Approximate values from a learned model for known or invented materials.

ZrGa on ZnS(001) / ML-DFT-r2SCAN / areal energy density of the interface -0.46 J/m^2
InAlP₂ (110) with a MoNi₃ overlayer / ML-r2SCAN with HSE06 band edges (remark: this method failed a lab check) / electron Schottky barrier 1.03 eV
LuSc₃O₆ [I2₁2₁2₁, no. 24], (1 1 0) face / ML-DFT-r2SCAN / E_vac − E_VBM 5.67 eV
La₃Zn₄Si₄ [Immm, no. 71], (0 0 1) face / ML-DFT-r2SCAN / adsorption energy E_ads of H at the r2SCAN level -0.60 eV
Pmmn Cu3Ge(100) on P2/c ScNbO4(010) / ML-r2SCAN+rVV10 with HSE06 band edges (remark: this method failed a lab check) / electron Schottky barrier 1.25 eV
ScAl₂BO₆ [Pnma, no. 62] / ML-DFT-r2SCAN / low-frequency dielectric constant 12.0
CeSeO [I4/m, no. 87] / ML-DFT-r2SCAN / ΔEf -2.82 eV per atom
PuZr4Tc3O16 [P1] / ML-DFT-r2SCAN / predicted electronic band gap 0.73 eV
LiNd(CO₃)₂ [Pmc2₁, no. 26], (1 1 2) face / ML-r2SCAN+rVV10 / γ_surf 0.87 J/m^2
FePd₂Pt₅S₂ [P4mm, no. 99] / ML-DFT-r2SCAN / intraband plasma frequency 3.74 eV
a-Al₀.₄₆Sr₀.₂₃Si₀.₁₆Ti₀.₁₅Ox / ML-DFT-HSE06 (remark: a learned potential made the glass) / predicted Eg (with band tails) 4.84 eV
GaNiAg₄I₆F₃ [C2/m, no. 12] / ML-r2SCAN+U / effective mass of a hole (m*h) 0.96 m_0
LiCuSi [P6₃/mmc, no. 194] / ML-DFT-r2SCAN / ħω_p (r²SCAN) 6.93 eV
InAlN (In fraction 0.3125)–GaN heterointerface on ZnO(101̄0) / ML-HSE06 with spin–orbit coupling (remark: this method failed a lab check) / Ev(In₀.₃₁₂₅Al₀.₆₈₇₅N) - Ev(GaN) -0.17 eV
ordered Al₀.₁₂₅Ga₀.₈₇₅N [Cm, no. 8] / ML-r2SCANh / low-frequency dielectric constant 9.3
bilayer Pd2PS2 / ML-r2SCAN+rVV10 (remark: this method failed a lab check) / work of separation W_sep 0.429 J/m^2
Nb₂V₃S [P6₃/mmc, no. 194] / ML-DFT-r2SCAN / elastic shear modulus 90 GPa
KGaP₄O₁₂ [C2/m, no. 12], (2 0 1) face / ML-DFT-r2SCAN / E_vac − E_VBM 7.29 eV
Sc₈P₃OS₃ [R3̄m, no. 166], (101̄0) face / ML-DFT-r2SCAN / γ_surf 1.01 J/m^2
BeTe (110) with a PdCoO₂ overlayer / ML-DFT-r2SCAN / areal energy density of the interface -2.73 J/m^2
tetragonal Ba₂Nb₅O₉ (001)/tetragonal BaS₃ (001) / ML-r2SCAN+rVV10 (remark: this method failed a lab check) / W_sep 1.15 J/m^2
SiGe (Ge fraction 0.21875)–SiGe (Ge fraction 0.5) heterointerface on Si₀.₅₆₂₅Ge₀.₄₃₇₅(001) / ML-HSE06 with spin–orbit coupling (remark: this method failed a lab check) / Ec(Si₀.₅Ge₀.₅) - Ec(Si₀.₇₈₁₂₅Ge₀.₂₁₈₇₅) 0.26 eV
a-SiO₂/(Ba,Tc)Ox/a-HfO₂ (Ba:Tc = 50:50 in the interlayer) / ML-DFT-r2SCAN (remark: a learned potential made the glass; this method failed a lab check; the HfO2 is largely crystalline) / ΔVT -0.876 V
perovskite sodium iron trifluoride, (1 2 1) face, from the bulk band edges / ML-DFT-HSE06 / E_vac − E_VBM 5.57 eV